YAuCoS3 (space group P21/m) by ML-r²SCAN+rVV10 → N(EF) with SOC 0.155 per eV per atom
GaZrAu4 (space group P4/mmm) by ML-r2SCAN → N(EF) with SOC 0.304 per eV per atom
ZrPt4Co (space group F-43m) by ML-r2SCAN → N(EF) with SOC 0.495 per eV per atom
SrPd2Si (space group P6/mmm) by ML-r2SCAN → N(EF) with SOC 0.507 per eV per atom